Estimated by a model fitted to DFT

ML-estimated HSE06 run on monoclinic HfO2, S_O-K_i pair (remark: shallow levels aren't counted) finished: E(+3/+1) − E_VBM = 1.85 eV